Machine-learning estimates, not calculations

[estimated r²SCAN+rVV10] orthorhombic Ag3Sn(001) with an orthorhombic nickel monosilicide (111) overlayer: ideal work of separation (W_sep) = 2.2 J m⁻²
[estimated r²SCAN+rVV10] trigonal strontium metaantimonate (10-11) with an orthorhombic copper germanium telluride (121) overlayer (remark: this method failed a lab check: work of separation): ideal work of separation (W_sep) = 0.8 J m⁻²
[estimated r²SCAN+rVV10] wurtzite-derived Zn2PN3(100) with a CsCl-type PrCd(111) overlayer (remark: this method failed a lab check: work of separation): ideal work of separation (W_sep) = 1.9 J m⁻²
[estimated r²SCAN+rVV10] hexagonal molybdenum ditelluride (0001) with a tetragonal copper aluminum disulfide (110) overlayer: ideal work of separation (W_sep) = 0.3 J m⁻²
[estimated r²SCAN+rVV10] fluorite-type praseodymium dihydride (110) with an orthorhombic yttrium monosilicide (010) overlayer: ideal work of separation (W_sep) = 1.4 J m⁻²
[estimated r²SCAN+rVV10] orthorhombic zirconium monosilicide (001) with a hexagonal chromium aluminum carbide (0001) overlayer: ideal work of separation (W_sep) = 4.2 J m⁻²
[estimated r²SCAN+rVV10] orthorhombic AlO2H(100) with a hexagonal ruthenium(10-10) overlayer (remark: this method failed a lab check: work of separation): ideal work of separation (W_sep) = 1 J m⁻²
[estimated r²SCAN+rVV10] cubic gallium antimonide (110) with a B2 VTc(100) overlayer (remark: this method failed a lab check: work of separation): ideal work of separation (W_sep) = 3 J m⁻²
[estimated r²SCAN+rVV10] interface between tantalum(110) and β-gallia-type gallium oxide (100) (remark: this method failed a lab check: a work of adhesion's change between two substrates): separation work = 2.1 J m⁻²
[estimated r²SCAN+rVV10] hexagonal copper(II) sulfide (0001) with a bcc tantalum(110) overlayer: ideal work of separation (W_sep) = 4.2 J m⁻²
[estimated r²SCAN+rVV10] bcc tantalum(110) with a C15 ZrW2(111) overlayer: ideal work of separation (W_sep) = 6 J m⁻²
[estimated r²SCAN+rVV10] ferroelectric orthorhombic hafnium oxide (110) with a cubic barium zirconate (110) overlayer: ideal work of separation (W_sep) = 2 J m⁻²